In2ScCrS6 (space group P2_1/c, no. 14) by ML-hybrid DFT (HSE06) → ion-clamped dielectric constant 7.5
ZnAu2SnO6 (space group R3) by ML-r2SCANh → ion-clamped dielectric constant 5.7
Na5SiAs3 (space group P2_1/c, no. 14) by ML-hybrid DFT (HSE06) → ion-clamped dielectric constant 6.7
AgGa2PN4 (space group Pmn2_1, no. 31) by ML-DFT (r2SCAN) → r2SCAN high-frequency relative permittivity 5.5
Y2FeHfO6 (space group P21/c) by ML-hybrid DFT (HSE06) → ion-clamped dielectric constant 4.2
Ca2FeO3 (space group Immm, no. 71) by ML-r2SCAN+U and HSE06 → ion-clamped dielectric constant 4.0
SrAgBiSe3 (space group P2_1/m, no. 11) by ML-hybrid DFT (HSE06) → ion-clamped dielectric constant 9
BaCuAs2O7 (space group P2_1/c, no. 14) by ML-DFT (r2SCAN) → ion-clamped dielectric constant 3.3
Rb3GaS3 (space group C2/m, no. 12) by ML-hybrid DFT (HSE06) → ion-clamped dielectric constant 3.3
CsTa3O6(SeO3)2 (space group P-3m1, no. 164) by ML-DFT (r2SCAN) → r2SCAN high-frequency relative permittivity 4.0
RbLiU2S5 (space group I4/mcm) by ML-r2SCAN and r2SCAN+rVV10 → ion-clamped dielectric constant 7.3
ScSbSe3 (space group Pnma, no. 62) by ML-r2SCAN and r2SCAN+rVV10 → ion-clamped dielectric constant 10
ZnFeF5 (space group C2/c, no. 15) by ML-HSE06, on the structure from r2SCAN+U → ion-clamped dielectric constant 2.4
AgBiS2 (space group Fd-3m) by ML-hybrid DFT (HSE06) → ion-clamped dielectric constant 12
Mg2GeSiN4 (space group I-4, no. 82) by ML-DFT (r2SCAN) → ion-clamped dielectric constant 4.4
Ca28ScMn7Se35S2 (space group P-1, no. 2) by ML-DFT (r2SCAN) → r2SCAN high-frequency relative permittivity 5.6
Ba5Zn2Sn3Te10 (space group P4/mmm, no. 123) by ML-DFT (r2SCAN) → r2SCAN high-frequency relative permittivity 11
calcium selenate (space group Cmce, no. 64) by ML-DFT (r2SCAN) → ion-clamped dielectric constant 2.8
ZnIn3CS4 (space group P1) by ML-DFT (r2SCAN) → r2SCAN high-frequency relative permittivity 6.9
KNa2Al3Te6 (space group P-42c, no. 112) by ML-r2SCAN and r2SCAN+rVV10 → ion-clamped dielectric constant 5.6
Al5As4P (space group P2_1, no. 4) by ML-HSEsol → ion-clamped dielectric constant 8.0
Sr11Lu24HgO48 (space group Imm2, no. 44) by ML-DFT (r2SCAN) → ion-clamped dielectric constant 3.8
Mn4O3 (space group P-43m) by ML-r2SCAN and r2SCAN+rVV10 → ion-clamped dielectric constant 7.2
K2La2VSn2Se12 (space group Iba2, no. 45) by ML-DFT (r2SCAN) → r2SCAN high-frequency relative permittivity 6.8